Machine-learning estimates, not calculations

1. quartz-type GeO2, vacancy-mediated C_O (V_O partner) with charge 0: estimated r2SCAN migration barrier 3.02 eV